Values estimated by a neural network for possibly hypothetical materials (not simulated directly).

[ML-DFT-r2SCAN] orthorhombic ZnAlS2 (Pmc2_1, #26): K0 = 62 GPa
[ML-r2SCAN+rVV10] two-layer Cd(OH)2 (remark: this method failed a lab check): work of separation = 0.549 J/m^2
[ML-r2SCAN+rVV10] two-layer TcTe2 (remark: this method failed a lab check): work of separation = 0.329 J/m^2
[ML-r2SCAN and HSE06] monoclinic KScP4O12 (C2/c, #15): high-frequency dielectric constant = 2.45